At the ML-r²SCAN+rVV10 level, amorphous As62Mg21Sn17 oxide (remark: a learned potential made the glass) shows a ρ of 4.52 g/cm3.
According to ML-r²SCAN+rVV10, glassy Ta-La-Y-Si-O (cation ratio Ta:La:Y:Si = 46:39:9:6) (remark: a learned potential made the glass) has a ρ of 6.92 g/cm3.
According to ML-r2SCAN meta-GGA, amorphous Co53B18Fe29 (remark: a learned potential made the glass) has a ρ of 8.04 g/cm3.
At the ML-r²SCAN+rVV10 level, amorphous Ge39As8Se6Te47 (remark: a learned potential made the glass) shows a ρ of 5.32 g/cm3.
At the ML-r²SCAN+rVV10 level, glassy hafnium-arsenic-selenium (16 at.% Hf, 48 at.% As and 36 at.% Se) (remark: a learned potential made the glass) shows a ρ of 5.88 g/cm3.
At the ML-r²SCAN+rVV10 level, glassy Hf-Zr-Mg-O (cation ratio Hf:Zr:Mg = 61:21:18) (remark: a learned potential made the glass) shows a ρ of 7.84 g/cm3.
At the ML-r²SCAN+rVV10 level, glassy (Ti₀.₅₂Hf₀.₄₈)O₂ (remark: a learned potential made the glass) shows a ρ of 6.74 g/cm3.
According to ML-r²SCAN+rVV10, glassy Ge₂₈.₅Zn₉.₅O₅₃.₄N₈.₇ (remark: a learned potential made the glass) has a ρ of 4.55 g/cm3.
According to ML-r²SCAN+rVV10, glassy Hf-Pb-Al-O (cation ratio Hf:Pb:Al = 59:25:16) (remark: a learned potential made the glass) has a ρ of 8.36 g/cm3.
At the ML-r²SCAN+rVV10 level, amorphous P42Mo32Sn26 oxide (remark: a learned potential made the glass) shows a ρ of 4.22 g/cm3.
According to ML-r²SCAN+rVV10, glassy La-doped TiO₂ (13 cation % La) (remark: a learned potential made the glass) has a ρ of 4.34 g/cm3.
According to ML-r2SCAN meta-GGA, melt-quenched amorphous zirconium-nickel-silver (43 at.% Zr, 37 at.% Ni and 20 at.% Ag) (remark: a learned potential made the glass) has a ρ of 8.10 g/cm3.
According to ML-r2SCAN meta-GGA, melt-quenched amorphous nickel-titanium-boron (52 at.% Ni, 34 at.% Ti and 14 at.% B) (remark: a learned potential made the glass) has a ρ of 6.81 g/cm3.
At the ML-r²SCAN+rVV10 level, amorphous Sb25Ge22Se53 (remark: a learned potential made the glass) shows a ρ of 4.99 g/cm3.
According to ML-r2SCAN meta-GGA, melt-quenched amorphous zirconium-bismuth-phosphorus (71 at.% Zr, 23 at.% Bi and 6 at.% P) (remark: a learned potential made the glass) has a ρ of 7.63 g/cm3.
According to ML-r²SCAN+rVV10, glassy ITZO (Sn:In:Zn = 45:31:24) (remark: a learned potential made the glass) has a ρ of 6.54 g/cm3.